| Crystal | Space group | Method | Estimated band-gap energy [eV] |
|---|---|---|---|
| In6SiSn2Te15 | #10 | ML-r²SCAN+rVV10 | 0.00 |